Rough figures, taken from calculations and perturbed at random

1. monoclinic hafnium dioxide, point defect N_i: approximate DFT-HSE06 (remark: N_i can rearrange into a lower defect) (0/-1) level relative to the valence band maximum 2.66 eV